Approximate values from a learned model for real and hypothetical materials:

compound  theory  remark  electron tunneling barrier [eV]
Ga0.5P0.5O1.45N0.36 on an InGaAs2 substrate  ML-r2SCAN with hybrid band edges  a learned potential made the glass; this method failed a lab check  2.96
Al0.5Ho0.5O0.91N0.39 on a Si3Ge substrate  ML-r2SCAN with hybrid band edges  a learned potential made the glass; this method failed a lab check; 4f levels left out  1.59